These calculated values have been blurred a little, so none is exact

crystal; space group; system; method; remark; result
yttrium aluminium garnet (Y₃Al₅O₁₂); Ia3̄d; diffusion of interstitial Ta, garnet, doubly positive, unpaired electrons: 1; approximate r²SCAN; By the program's test, r2SCAN's top is a crossing of two electronic states, and not a smooth saddle; three-dimensional migration energy 1.83 eV
hafnium(IV) silicate (HfSiO₄); I4₁/amd; diffusion of interstitial Ga, zircon-type, triply positive; approximate HSE06; -; E_m along [0 0 1] 0.74 eV
carborundum (SiC); P6₃mc; diffusion of the Ge_Si-V_Si complex, 4H, net charge 0, unpaired electrons: 2; approximate r²SCAN; -; E_m (along [2 1 0] and possibly other directions) 4.6 eV
BeO; P63mc; S migration by the vacancy mechanism, wurtzite, on O's site, paired with a vacancy of O, charge +2; approximate r²SCAN; -; (0 0 1) in-plane migration barrier 2.59 eV
aluminum(III) oxide (Al₂O₃); R3̄c; diffusion of the Fe_Al-V_Al complex, corundum, triply negative, unpaired electrons: 5; approximate r²SCAN; 1 of the search's elastic bands or relaxations gave no result, which could hide a lower path; three-dimensional migration energy 3.1 eV
disilicon dinitride oxide (Si₂N₂O); Cmc2₁; diffusion of interstitial F, orthorhombic, singly negative; approximate r²SCAN; -; E_m along [0 0 1] 0.71 eV